Estimates, from a fitted model

Columns: ML-estimated longitudinal sound velocity [km/s]; ML-estimated bulk modulus [GPa]; ML-estimated isotropic shear modulus [gigapascals]; ML-estimated heat conductivity [W/(m K)]
V2O: 7.6 220 105 23.7
Sr0.0475Ba0.9025Os4Sb12: 4.28 108 56 2.21
Zr0.92Lu0.2Ir0.98Sb0.9: 4.66 158 70 4.08
BaCu(CO3)2: 4.52 49.7 22.5 2.21
Fe3Se: 4.50 100 36.2 3.66
Ce0.95Sb0.05Mn1.83As2: 4.28 61 36.3 3.39
SrSiAgN3O11: 4.31 39.6 17.4 1.00
SiC1.017Ga0.003B0.012: 12.0 211 182 177
BeSnAsP: 5.4 73 46.4 10.8
IrI3: 2.42 22.8 13.0 2.01